Surrogate-model predictions

ML-predicted HSE06 run on monoclinic ZrO2 (P21/c), vacancy of O next to interstitial C (remark: shallow levels aren't counted) finished: transition level below conduction band (-1/-2) = 0.35 eV